These calculated values have been blurred a little, so none is exact.

Applied to a Ga–La defect pair (Ga_Al–La_Al) in sapphire (Al2O3), approximate HSE06 hybrid DFT gives the Eb (energy cost of separating the pair) for (Ga_Al-La_Al)^+ formed from Ga_Al^0 + La_Al^+ as about 0.13 eV.
Next is a Zr–vacancy defect pair (Zr_Y–V_O) in cubic Y2O3 (No. 206), where approximate r2SCAN meta-GGA puts the trap level Et − Ev (0/+) at 3.8 eV.
The table lists the approximate HSE06 + SOC ΔΦBn for the B-for-Ge substitution in layer 1 of a-Ti0.50Ge0.50/Ge interface sample 1 (site 1, NN: 1 Ti + 4 Ge) as 0.08 eV.
Next is a B–Mg defect pair (B_C–Mg_Si) in 4H-SiC (remark: B_C–Mg_Si(+3) can rearrange into a lower defect; B_C–Mg_Si can rearrange into a lower defect), where approximate HSE06 hybrid DFT puts the Eb (energy cost of separating the pair) for (B_C-Mg_Si)^3+ formed from B_C^+ + Mg_Si^+ + h⁺ at 3.16 eV.
When a vacancy of O next to a vacancy of Ti in tetragonal SrTiO3 (I4/mcm) (remark: sensitive to the host's soft mode; the perfect host can distort, which the reference lacks; the host may rearrange around v_O–v_Ti(0); the host may rearrange around v_Ti(0); v_Ti can rearrange into a lower defect) is treated with approximate HSE06 hybrid DFT, the Eb (energy cost of separating the pair) for neutral pair from neutral constituents is 5.65 eV.
Applied to an Al–W defect pair (Al_In–W_In) in bixbyite In2O3, approximate r2SCAN meta-GGA gives the minimum energy found with respect to the nearest pair for charge +3 and defect–defect distance 5.13 Å as 0.1 eV.
For a F–Si defect pair (F_O–Si_In) in cubic In2O3, we find the approximate r2SCAN meta-GGA minimum energy found with respect to the nearest pair for charge +2 and defect–defect distance 4.34 Å to be 0.83 eV.
Approximate r2SCAN meta-GGA puts the trap level Et − Ev (2-/-) for a Hf–vacancy defect pair (Hf_Al–V_N) in AlN at about 4.11 eV.
We consider crystalline Ag on top of a-ZrO2 (remark: a learned potential made the glass), for which the approximate r2SCAN meta-GGA rigid work of separation is 0.1 J/m².
